Surrogate-model predictions

4H-SiC (P6₃mc, No. 186), Cl dopant on a Si site next to a Be dopant on a Si site
functional: ML-estimated HSE
remark: shallow levels aren't counted
ε(-1/-2) − E_v: 2.94 eV

anatase TiO₂ (I4₁/amd, No. 141), Ga dopant on a Ti site next to a B dopant on a Ti site
functional: surrogate HSE
binding energy (neutral defects, energy cost of separating the pair): 0.88 eV

Ag (Fm-3m), K migration by the vacancy mechanism, fcc, on Ag's site, paired with a vacancy of Ag
functional: ML-predicted r²SCAN
migration barrier: 1.14 eV

gallium nitride GaN, C interstitial defect next to an As dopant on a N site
functional: ML-estimated HSE
remark: shallow levels aren't counted
E_c − ε(0/-1): 0.23 eV